Learned estimates of DFT results (not simulated directly).

[ML-r2SCAN] orthorhombic ordered Rb₀.₂₅K₀.₅Li₀.₂₅Ge₀.₇₅Si₀.₂₅ (space group P2₁2₁2₁, No. 19), Si–Rb exchange defect, charge: 0: energy to exchange two nearby atoms = 2.67 eV